Surrogate-model predictions

* TiGa$_3$(001) (I4/mmm) grown on Ti$_5$Si$_3$(10-10) (P6$_3$/mcm): estimated r2SCAN+rVV10 interface separation energy 3.61 J m-2
* Zr$_5$Al$_3$C(10-10) (P6$_3$/mcm) grown on Al(100) (Fm-3m): estimated r2SCAN+rVV10 interface separation energy 3.2 J m-2
* NbTe$_4$(100) (P4/mcc) grown on Mo$_2$N(001) (I4$_1$/amd): estimated r2SCAN+rVV10 interface separation energy 1.63 J m-2
* Pm-3m NiAl(110) on P213 PdGa(100): estimated r2SCAN+rVV10 interface separation energy 2.74 J m-2
* Cu$_3$Sn(100) (Pmmn) grown on Ti$_3$Se$_4$(10-10) (P6$_3$/m): estimated r2SCAN+rVV10 interface separation energy 1.2 J m-2
* Au(110) (Fm-3m) grown on AgAlSe$_2$(101) (I-42d): estimated r2SCAN+rVV10 (remark: this method failed a lab check: work of separation) interface separation energy 1.14 J m-2
* SrPd$_5$(0001) (P6/mmm) grown on BaSiO$_3$(001) (P2$_1$2$_1$2$_1$): estimated r2SCAN+rVV10 (remark: this method failed a lab check: work of separation) interface separation energy 0.97 J m-2
* Co(100) (Fm-3m) grown on Mo$_2$B(211) (I4/mcm): estimated r2SCAN+rVV10 interface separation energy 4.67 J m-2
* R-3c LaAlO3(11-20) on I41/amd TiO2(101): estimated r2SCAN+rVV10 interface separation energy 1.43 J m-2
* HfIr$_3$(111) (Pm-3m) grown on IrGe$_4$(0001) (P3$_1$21): estimated r2SCAN+rVV10 interface separation energy 3.61 J m-2
* P42/nmc Nb4O5(101) on Fddd TiSi2(010): estimated r2SCAN+rVV10 interface separation energy 2.4 J m-2
* CoAl(110) (Pm-3m) grown on ZrPtGe(001) (Pnma): estimated r2SCAN+rVV10 interface separation energy 3.47 J m-2
* Ta$_2$O$_5$(100) (C2/c) grown on Al$_2$O$_3$(0001) (R-3c): estimated r2SCAN+rVV10 interface separation energy 1.19 J m-2
* NdS(100) (Fm-3m) grown on LaRu$_2$(100) (Fd-3m): estimated r2SCAN+rVV10 interface separation energy 1.98 J m-2
* Pm-3m NbRh3(111) on Pa-3 SrN2O6(111): estimated r2SCAN+rVV10 (remark: this method failed a lab check: work of separation) interface separation energy 0.82 J m-2
* DyH$_2$(110) (Fm-3m) grown on Cr$_3$Si(110) (Pm-3n): estimated r2SCAN+rVV10 interface separation energy 3.07 J m-2
* ZrN(100) (Fm-3m) grown on NbTe$_4$(110) (P4/mcc): estimated r2SCAN+rVV10 interface separation energy 1.01 J m-2
* Cmcm YSi(001) on Pnma NiGe(011): estimated r2SCAN+rVV10 interface separation energy 2.35 J m-2
* Co(0001) (P6$_3$/mmc) grown on Zr$_3$Te(110) (I-4): estimated r2SCAN+rVV10 interface separation energy 4.16 J m-2
* NiAl(111) (Pm-3m) grown on Ru$_4$Si$_3$(001) (Pnma): estimated r2SCAN+rVV10 interface separation energy 3.59 J m-2
* ScRh$_3$(110) (Pm-3m) grown on BN(110) (F-43m): estimated r2SCAN+rVV10 (remark: this method failed a lab check: work of separation) interface separation energy 1.99 J m-2
* TiN(001) in contact with CeO$_2$(110): estimated r2SCAN+rVV10 (remark: this method failed a lab check: a work of adhesion's change between two substrates) work of interfacial separation per unit area 1.99 J m-2
* Pt(111) (Fm-3m) grown on MgO$_2$H$_2$(0001) (P-3m1): estimated r2SCAN+rVV10 (remark: this method failed a lab check: work of separation) interface separation energy 0.53 J m-2
* Ni$_2$In$_3$(0001) (P-3m1) grown on Co(10-11) (P6$_3$/mmc): estimated r2SCAN+rVV10 interface separation energy 2.45 J m-2